Estimated by a model fitted to DFT

Task: estimate the ML-estimated r2SCAN+rVV10 result for P-6m2 TaN(10-11) on R-3m NiCl2(0001) (remark: this method failed a lab check: work of separation).
Answer: work of separation W_sep 0.6 J/m²

Q: What does ML-estimated r2SCAN+rVV10 give for cubic BaMoO3(100) on an α-W(100) substrate?
A: The work of separation W_sep is 3.6 J/m².

Task: estimate the ML-estimated r2SCAN+rVV10 result for hexagonal NbN(10-12) on a tetragonal MnAl(001) substrate.
Answer: work of separation W_sep 4 J/m²

Task: estimate the ML-estimated r2SCAN+rVV10 result for hexagonal Nb2AlC(0001) on a TaN(11-20) (P-62m) substrate.
Answer: work of separation W_sep 4.6 J/m²

Q: What does ML-estimated r2SCAN+rVV10 give for orthorhombic ScSi(010) on an orthorhombic BaB2Se6(001) substrate (remark: this method failed a lab check: work of separation)?
A: The work of separation W_sep is 1.5 J/m².

Task: estimate the ML-estimated r2SCAN+rVV10 result for P63/mmc Re(0001) on P4/nmm CaHCl(001) (remark: this method failed a lab check: work of separation).
Answer: work of separation W_sep 0.3 J/m²

Task: estimate the ML-estimated r2SCAN+rVV10 result for rock-salt InTe(111) on a cubic SrPd2(111) substrate.
Answer: work of separation W_sep 1.7 J/m²

Q: What does ML-estimated r2SCAN+rVV10 give for trigonal Sb2Te(0001) on an orthorhombic LaInO3(110) substrate (remark: this method failed a lab check: work of separation)?
A: The work of separation W_sep is 0.4 J/m².

Task: estimate the ML-estimated r2SCAN+rVV10 result for Ce(001) on MgTiO3(10−14) (ilmenite structure) (remark: this method failed a lab check: a work of adhesion's change between two substrates).
Answer: work of separation W_sep 1.7 J/m²

Task: estimate the ML-estimated r2SCAN+rVV10 result for tetragonal WSi2(101) on a cubic GeTe(110) substrate (remark: this method failed a lab check: work of separation).
Answer: work of separation W_sep 1.4 J/m²

Task: estimate the ML-estimated r2SCAN+rVV10 result for marcasite-type NiSb2(101) on a kagome CoSn(0001) substrate.
Answer: work of separation W_sep 2.3 J/m²

Task: estimate the ML-estimated r2SCAN+rVV10 result for hexagonal SrAg5(0001) on a monoclinic ZnWO4(110) substrate (remark: this method failed a lab check: work of separation).
Answer: work of separation W_sep 1.5 J/m²